single-layer MoTe2 in contact with WSi2(110) | ML-r2SCAN+rVV10 | unrelaxed work of separation 0.99 J/m²
Sr2ScSnO6 (space group Fm-3m) | ML-DFT-PBEsol | resistivity at 300 K 54 μΩ cm
Cu8Si7Ge8Pt (111) surface (space group P4/mmm) | ML-DFT-r2SCAN | work function 4.65 eV
BaSnO3/SrZr0.5Ge0.5O3 on BaSnO3(001) | an ML model of a dielectric-dependent hybrid+SOC (remark: this method failed a lab check) | electron barrier from the first layer into the second 3.34 eV
C2O2N2Br2 (space group P212121) | ML-DFT-r2SCAN | bulk modulus 8.0 GPa
MnCr2S4 (space group Fd-3m), (111) surface | ML-RPBE | adsorption energy of OH by RPBE -0.63 eV
K2NiSnSe4 (space group I4/mcm) | ML-DFT-HSE06 | predicted band gap 2.24 eV
Zr3Si2 (301) surface (space group P4/mbm) | ML-DFT-r2SCAN | surface energy 2.13 J/m²
Ru3Pd on amorphous HfO2 with 2 O/nm² between them | ML-DFT-r2SCAN (remark: a learned potential made the glass) | unrelaxed work of separation 2.01 J/m²
K3Mg2CoP9O27 (space group P-1), at 300 K | ML-r2SCAN+U | isotopically pure lattice thermal conductivity 1.18 W/(m K)
I-42d AgInTe2(001) on Pmn21 Ag3PS4(100) | ML-r2SCAN+rVV10 with HSE06 band edges | valence offset (film less substrate) 0.75 eV
junction between Ge and Si0.125Ge0.875, coherently strained to (001)-oriented Ge0.9Sn0.1 | ML-HSE06+SOC (remark: this method failed a lab check) | electron barrier from the first layer into the second 0.03 eV
junction between K0.5Ag0.5NbO3 and SrSnO3, coherently strained to (001)-oriented AgNbO3 | an ML model of a dielectric-dependent hybrid+SOC (remark: this method failed a lab check) | hole barrier from the first layer into the second 1.10 eV
ErPt3 on ZnO(0001) | ML-r2SCAN with HSE06 band edges (remark: this method failed a lab check; 4f levels left out) | electron barrier -0.46 eV
amorphous Ge35Si40Se25 | ML-r2SCAN+rVV10 (remark: a learned potential made the glass) | formation energy 0.01 eV/atom
amorphous LaAlBO$_{x}$N$_{y}$ (La:Al:B = 82:14:4, O:N = 33:67) | ML-r2SCAN+rVV10 (remark: a learned potential made the glass) | formation energy -2.13 eV/atom